Surrogate-model predictions

1. P-4m2 AlInP2(001) [zincblende (100)] on I41/amd ScVO4(101): ML-estimated r2SCAN+rVV10 work of interfacial separation 0.9 J/m²
2. hexagonal Nb2AlC (0001) on top of tetragonal Sn (101): ML-estimated r2SCAN+rVV10 work of interfacial separation 3.4 J/m²
3. Pm-3m TaIr3(100) on I41/a CaWO4(001): ML-estimated r2SCAN+rVV10 (remark: this method failed a lab check: work of separation) work of interfacial separation 2.4 J/m²
4. rhombohedral RbTmS2 (0001) on top of orthorhombic Cs2Se3 (110): ML-estimated r2SCAN+rVV10 work of interfacial separation 0.4 J/m²
5. hexagonal ScB2 (10-11) on top of hexagonal MoS2 (0001): ML-estimated r2SCAN+rVV10 (remark: this method failed a lab check: work of separation) work of interfacial separation 0.9 J/m²
6. cubic LuPd (100) on top of orthorhombic BiGaO3 (100): ML-estimated r2SCAN+rVV10 (remark: this method failed a lab check: work of separation) work of interfacial separation 3.6 J/m²
7. cubic RbCaF3 (110) on top of cubic AlSb (110): ML-estimated r2SCAN+rVV10 work of interfacial separation 1.1 J/m²
8. hexagonal Nb3S4 (10-10) on top of tetragonal Ca4Sb2O (001): ML-estimated r2SCAN+rVV10 (remark: this method failed a lab check: work of separation) work of interfacial separation 1.2 J/m²
9. Ga (010) in contact with C54-type TiSi2 (010): ML-estimated r2SCAN+rVV10 (remark: this method has passed no lab check, and failed one on pairs that react) work of separation (WoS) 2.1 J/m²
10. rhombohedral BaTiO3 (11-20) on top of monoclinic ZrO2 (110): ML-estimated r2SCAN+rVV10 work of interfacial separation 1.4 J/m²
11. Na(110) on NbC(001) (rock salt structure): ML-estimated r2SCAN+rVV10 (remark: this method has passed no lab check, and failed one on pairs that react) work of separation (WoS) 0.9 J/m²
12. P63/mmc PtSb(10-11) on Fddd TiGe2(010): ML-estimated r2SCAN+rVV10 work of interfacial separation 2.2 J/m²
13. P6/mmm SrPd5(0001) on P63/mmc Dy(10-10): ML-estimated r2SCAN+rVV10 work of interfacial separation 4 J/m²
14. cubic Rh (111) on top of tetragonal ZrSiO4 (110): ML-estimated r2SCAN+rVV10 (remark: this method failed a lab check: work of separation) work of interfacial separation 1.1 J/m²
15. cubic TiN (100) on top of cubic NdSe (100): ML-estimated r2SCAN+rVV10 work of interfacial separation 1.2 J/m²
16. tetragonal Nb3Si2 (100) on top of tetragonal Pd4Se (001): ML-estimated r2SCAN+rVV10 work of interfacial separation 4.8 J/m²
17. cubic Al (111) on top of cubic PbS (111): ML-estimated r2SCAN+rVV10 (remark: this method failed a lab check: work of separation) work of interfacial separation 0.5 J/m²
18. Ca (111) in contact with CaMoO4 (112): ML-estimated r2SCAN+rVV10 (remark: this method failed a lab check: a work of adhesion's change between two substrates) work of separation (WoS) 1.5 J/m²
19. orthorhombic WP2 (111) on top of 6H SiC (10-10): ML-estimated r2SCAN+rVV10 (remark: this method failed a lab check: work of separation) work of interfacial separation 2.7 J/m²
20. hexagonal Zr (10-10) on top of cubic TbHg (110): ML-estimated r2SCAN+rVV10 work of interfacial separation 2.8 J/m²
21. rhombohedral Sb (0001) on top of cubic Nb3Sn (100): ML-estimated r2SCAN+rVV10 work of interfacial separation 2.1 J/m²
22. R-3c LaAlO3(01-12) on Fm-3m Cs2SnCl6(100): ML-estimated r2SCAN+rVV10 work of interfacial separation 0.4 J/m²
23. cubic Pb (111) on top of orthorhombic GaO2H (100): ML-estimated r2SCAN+rVV10 (remark: this method failed a lab check: work of separation) work of interfacial separation 0.4 J/m²
24. Cmcm Gd3NbO7(100) on F-43m InAs(110): ML-estimated r2SCAN+rVV10 work of interfacial separation 1 J/m²
25. cubic Nb (110) on top of trigonal Ti6O (10-10): ML-estimated r2SCAN+rVV10 work of interfacial separation 4.1 J/m²
26. cubic Nb (110) on top of tetragonal FePt (100): ML-estimated r2SCAN+rVV10 work of interfacial separation 5.3 J/m²
27. orthorhombic Fe3Al2Si4 (001) on top of cubic TiRe (110): ML-estimated r2SCAN+rVV10 work of interfacial separation 4.7 J/m²
28. tetragonal ZrSiSe (001) on top of cubic BaNbO3 (100): ML-estimated r2SCAN+rVV10 work of interfacial separation 1.1 J/m²
29. hexagonal TaGe2 (0001) on top of hexagonal Mg (0001): ML-estimated r2SCAN+rVV10 work of interfacial separation 2 J/m²
30. cubic DyH2 (110) on top of tetragonal CuGaTe2 (110): ML-estimated r2SCAN+rVV10 (remark: this method failed a lab check: work of separation) work of interfacial separation 1.1 J/m²
31. W (110) [Pm-3n] on top of orthorhombic Sc2Te3 (001): ML-estimated r2SCAN+rVV10 (remark: this method failed a lab check: work of separation) work of interfacial separation 1.9 J/m²
32. Pmc21 InGaN2(010) [wurtzite (10-10)] on P63mc GaN(0001)B: ML-estimated r2SCAN+rVV10 work of interfacial separation 3 J/m²